Every entry in this file is a machine-learned estimate of what the listed functional would return, not a calculated or measured result. Some random noise has been added.

The ML-estimated HSE06 result for the binding energy (drop in energy from two distant neutral defects to one neutral pair) of the nearest-neighbour configuration of Cl at an interstitial site and one Pd atom in an interstitial position in Y2O3 (Ia-3) is 3.6 eV.
The ML-estimated HSE06 value of the binding energy (neutral pair relative to its separate neutral parts, positive if bound) for the C_In substitutional defect as a nearest neighbour of the Mo_In substitutional defect in InP (F-43m) is 0.6 eV.
Modelling the 1NN complex of In occupying one B site with a single Cr atom replacing B in bulk hexagonal BN with ML-estimated HSE06, one finds that the complex binding energy (sum of the two neutral formation energies minus that of the neutral pair) is 0.91 eV.
The neutral-pair binding energy (positive when the pair is more stable than its separate neutral parts) that ML-estimated HSE06 assigns to a complex of the Hf-on-Cd substitution and an empty Te lattice site at nearest-neighbour separation in CdTe is 0.12 eV.
Modelling the 1NN complex of Hf at a site normally held by Ga with Br at a site normally held by O in β-Ga2O3 with ML-estimated HSE06, one finds that the binding energy (separated minus paired, all defects neutral) is -0.75 eV.
With exchange and correlation described by ML-estimated HSE06, the pairwise binding energy for one H atom in place of a host O atom directly beside the Sc interstitial in θ-Al2O3 (remark: all defects neutral) is 1.6 eV.
As for a complex of a single Co interstitial and the Cd-on-Y substitution at nearest-neighbour separation in bixbyite Y2O3, the pair dissociation energy (energy needed to split the neutral pair into isolated neutral defects) with ML-estimated HSE06 comes out at 4.7 eV.
The ML-estimated HSE06 number for the pair binding strength (energy by which the neutral pair lies below its separate neutral constituents) of an interstitial Fe atom immediately neighbouring the Sb-on-C substitution in 3C-SiC is 0.2 eV.
Q: What is the ML-estimated HSE06 binding energy (energy released when two neutral defects form a neutral pair) for one F atom in an interstitial position next to the C-on-N substitution in bulk hexagonal BN? A: 1.5 eV.
The value we adopt for the ML-estimated HSE06 pair binding energy (energy of the isolated neutral defects minus that of the neutral pair) of the Au_i defect in the first coordination shell of one Pt atom in an interstitial position in tetragonal SrTiO3 is 1.92 eV.
Within the ML-estimated HSE06 approximation, the neutral-pair binding energy for a defect pair in GaAs with Au substituting for Ga next to N substituting for As takes the value -0.04 eV.
